Learned estimates of DFT results for materials that may not exist

With ML-r2SCAN+rVV10, we obtain for the (110) facet of SAu4GaGe (Cmmm) a work function of 4.79 eV.
With ML-DFT-HSE06, we obtain for a Ge atom occupying a Sb lattice site in half-Heusler TmPtSb (remark: further charges may be stable; 4f levels left out) an acceptor ionization energy (−/0) of 0.00 eV.
With ML-r2SCAN and r2SCAN+rVV10, we obtain for BaNi3Se4 (P21/m) a static ε_r of 17.0.
With ML-DFT-r2SCAN, we obtain for Zr2PbS (R3m) a predicted band-gap energy of 0.00 eV.